# A fitted model's guesses for known or invented materials

With ML-r2SCAN meta-GGA, we obtain for crystalline Ag3Re on amorphous Al2O3 with 4.5 O/nm² between them (remark: a learned potential made the glass) an unrelaxed work of separation of 2.01 J m-2.

With ML-r²SCAN+rVV10, we obtain for amorphous B39Al36La25 oxide (remark: a learned potential made the glass) a mass density ρ_m of 3.86 g/cm3.